{"compound": "titanium molybdenum carbide Ti2Mo2C3", "space_group": "R-3m", "system": "neutral V_C defect, C-rich regime", "method": "ML-r2SCAN", "E_form [eV]": 0.7}
{"compound": "CoGaAs2", "space_group": "Cmcm", "system": "neutral Ga vacancy, Ga-rich", "method": "ML-r2SCAN", "E_form [eV]": 1.1}
{"compound": "Ca3Tb10As24Ru38Pb", "space_group": "P4mm", "system": "neutral V_Tb defect, Tb-rich regime", "method": "ML-r2SCAN", "E_form [eV]": 4.3}
{"compound": "SrCa2Ge2Ni7", "space_group": "R-3m", "system": "neutral V_Ge defect, Ge-rich regime", "method": "ML-r2SCAN", "E_form [eV]": 2.5}
{"compound": "Ba6Cu3In intermetallic", "space_group": "P21/m", "system": "neutral V_Cu defect, Cu-rich regime", "method": "ML-r2SCAN", "E_form [eV]": 0.0}
{"compound": "CrCoPd6 intermetallic", "space_group": "P4/mmm", "system": "neutral V_Pd defect, Pd-rich regime", "method": "ML-r2SCAN", "E_form [eV]": 1.3}
{"compound": "manganese palladium gallium arsenide Mn2Pd4GaAs", "space_group": "R-3m", "system": "neutral V_Ga defect, Ga-rich regime", "method": "ML-r2SCAN", "E_form [eV]": 1.8}
{"compound": "LiAl4Ge2SbAs6", "space_group": "I-4", "system": "neutral V_Al defect, Al-rich regime", "method": "ML-r2SCAN+rVV10", "E_form [eV]": 3.6}
{"compound": "V4AlSiC2", "space_group": "P-6m2", "system": "neutral Vac_C defect, C-rich regime", "method": "ML-r2SCAN", "E_form [eV]": 1.8}
{"compound": "magnesium zinc nitride MgZn2N2", "space_group": "P-3m1", "system": "neutral V_N defect, N-rich regime", "method": "ML-r2SCAN", "E_form [eV]": 1.1}
{"compound": "Sr3SnOS3", "space_group": "P-1", "system": "neutral V_S defect, S-rich regime", "method": "ML-r2SCAN", "E_form [eV]": 3.9}
{"compound": "Ag2CdGeTe4", "space_group": "I-42m", "system": "neutral V_Ag defect, Ag-rich regime", "method": "ML-r2SCAN+rVV10", "E_form [eV]": 0.2}
{"compound": "YbB2C", "space_group": "P42/mbc", "system": "neutral V_B defect, B-rich regime", "method": "ML-r2SCAN", "E_form [eV]": 2.7}
{"compound": "AgCuInGaTe4", "space_group": "I-4", "system": "neutral Te vacancy, Te-rich", "method": "ML-r2SCAN", "E_form [eV]": 2.3}
{"compound": "ScFeIr3 intermetallic", "space_group": "Ibca", "system": "neutral V_Ir defect, Ir-rich regime", "method": "ML-r2SCAN", "E_form [eV]": 1.7}
{"compound": "Ga7ScO12", "space_group": "P-1", "system": "neutral Ga vacancy, Ga-rich", "method": "ML-r2SCAN", "E_form [eV]": 9.2}
{"compound": "Co2Ga2W intermetallic", "space_group": "P-3m1", "system": "neutral V_Co defect, Co-rich regime", "method": "ML-r2SCAN", "E_form [eV]": 0.5}
{"compound": "Ti4SbO6(AsO4)3", "space_group": "Cm", "system": "neutral V_O defect, O-rich regime", "method": "ML-r2SCAN", "E_form [eV]": 1.7}
{"compound": "Rb2Co2Si5Ni3Sn2O21", "space_group": "P-1", "system": "neutral V_O defect, O-rich regime", "method": "ML-r2SCAN+U", "E_form [eV]": 3.1}
{"compound": "SrMgCr2Ni5P5", "space_group": "R3m", "system": "neutral V_P defect, P-rich regime", "method": "ML-r2SCAN", "E_form [eV]": 2.8}
{"compound": "TaNiBa", "space_group": "F-43m", "system": "neutral Ni vacancy, Ni-rich", "method": "ML-r2SCAN", "E_form [eV]": 1.2}
{"compound": "half-Heusler HfNiPb", "system": "neutral V_Ni defect, Ni-rich regime", "method": "ML-r2SCAN", "E_form [eV]": 1.7}
{"compound": "barium cobalt nickel fluoride BaCoNiF6", "space_group": "P-31c", "system": "neutral V_Co defect, Co-rich regime", "method": "ML-r2SCAN+U", "E_form [eV]": 4.6}
{"compound": "niobium titanium selenide Nb3TiSe8", "space_group": "Cm", "system": "neutral V_Se defect, Se-rich regime", "method": "ML-r2SCAN+rVV10", "E_form [eV]": 2.3}
{"compound": "Ba3CrSe5", "space_group": "Pmmn", "system": "neutral Cr vacancy, Cr-rich", "method": "ML-r2SCAN+rVV10", "E_form [eV]": 2.7}
{"compound": "KMgH3 (potassium magnesium hydride)", "space_group": "Pnma", "system": "neutral V_K defect, K-rich regime", "method": "ML-r2SCAN", "E_form [eV]": 3.3}
{"compound": "Mn26Ca21Cu5Mg26 intermetallic", "space_group": "R3", "system": "neutral V_Mn defect, Mn-rich regime", "method": "ML-r2SCAN", "E_form [eV]": 0.2}
{"compound": "rubidium tantalum molybdenum oxide RbTaMoO6", "space_group": "Imma", "system": "neutral V_O defect, O-rich regime", "method": "ML-r2SCAN", "E_form [eV]": 3.9}
{"compound": "Tl3SbSe3", "space_group": "R3m", "system": "neutral V_Se defect, Se-rich regime", "method": "ML-r2SCAN", "E_form [eV]": 1.8}
{"compound": "Li18CaMg2Hf6Zr6N24", "space_group": "P-3m1", "system": "neutral N vacancy, N-rich", "method": "ML-r2SCAN", "E_form [eV]": 4.0}
{"compound": "CuSbF3", "space_group": "R-3", "system": "neutral V_F defect, F-rich regime", "method": "ML-HSE06+D3", "E_form [eV]": 3.9}
{"compound": "sodium plutonium titanium nitride Na6PuTi2N6", "space_group": "P-31m", "system": "neutral V_N defect, N-rich regime", "method": "ML-r2SCAN", "E_form [eV]": 2.5}